formula; space group; functional; remark; result
glassy HfO2-Al2O3 (molar ratio 93.6:6.4); -; ML-r2SCAN; a learned potential made the glass; ε(0) 18.1
NaHg4SbTe3(001) surface; I-4c2; ML-r2SCAN+rVV10; -; work function Φ 4.42 eV